crystal & theory & mass density (ρ) [g/cc] \\
\hline
amorphous Te-Ge-Se-Si (35 at.% Ge, 12 at.% Se and 6 at.% Si, balance Te) & an ML model of a learned potential & 4.96 \\
amorphous Si-La-Mg-O (cation ratio Si:La:Mg = 77:16:7) & an ML model of a learned potential & 2.94 \\
amorphous Si-Ta-Mg-O (cation ratio Si:Ta:Mg = 81:15:4) & an ML model of a learned potential & 2.95 \\
amorphous As63La37 oxynitride with 12% N & an ML model of a learned potential & 4.93 \\
amorphous Sr54Si35Y11 oxide & an ML model of a learned potential & 3.96 \\
amorphous lanthanum silicon aluminum oxide (La$_{0.61}$Si$_{0.22}$Al$_{0.17}$O$_{1.61}$) & an ML model of a learned potential & 5.08 \\
amorphous Ge36As5Ga59 & an ML model of a learned potential & 4.83 \\
amorphous Se-Ge-As (32 at.% Ge and 16 at.% As, balance Se) & an ML model of a learned potential & 4.38 \\
amorphous Y54Sr41Si5 oxide & an ML model of a learned potential & 4.52 \\
amorphous Se-Si-Sb-S (16 at.% Si, 13 at.% Sb and 6 at.% S, balance Se) & an ML model of a learned potential & 3.90 \\
amorphous La46As43Ta11 oxide & an ML model of a learned potential & 5.43 \\
amorphous aluminum magnesium silicon oxide (Al$_{0.48}$Mg$_{0.41}$Si$_{0.11}$O$_{1.35}$) & an ML model of a learned potential & 2.81 \\